Estimated by a model fitted to DFT

| compound | space group | system | method | result |
|---|---|---|---|---|
| HfZrO4 | Pc | Ba on Zr's site next to interstitial Mn, an ordered alloy | ML-predicted HSE | binding energy (positive means attraction) for neutral pair from neutral constituents 4.47 eV |
| α-Al2O3 | R-3c | interstitial Cu next to interstitial Fe | ML-estimated HSE | binding energy (positive means attraction) for Cu_i (q = +2) + Fe_i (q = +3) -> (Cu_i–Fe_i) (q = +5) -1.53 eV |
| zincblende aluminum arsenide | #216 | F_As–V_As center | ML-predicted HSE | binding energy (positive means attraction) for F_As (q = +1) + V_As (q = +1) -> (F_As–V_As) (q = +2) 0.56 eV |
| zincblende gallium(III) arsenide | #216 | As_Ga–F_As center | surrogate HSE | binding energy (positive means attraction) for As_Ga (q = +1) + F_As (q = +1) -> (As_Ga–F_As) (q = +2) 1.53 eV |
| wurtzite aluminum nitride | #186 | Mn_Al–O_N center | ML-HSE | binding energy (positive means attraction) for neutral pair from neutral constituents 4.12 eV |
| rhombohedral lanthanum aluminum oxide | #167 | Ge_Al–Si_Al center | ML-estimated HSE | binding energy (positive means attraction) for neutral pair from neutral constituents 0.16 eV |
| α-quartz silicon dioxide | - | Be_Si–Sc_Si center | estimated HSE | binding energy (positive means attraction) for Be_Si (q = 0) + Sc_Si (q = -1) -> (Be_Si–Sc_Si) (q = -1) 1.37 eV |
| m-zirconium oxide | - | N_O–Be_i center | ML-HSE | binding energy (positive means attraction) for neutral pair from neutral constituents 3.09 eV |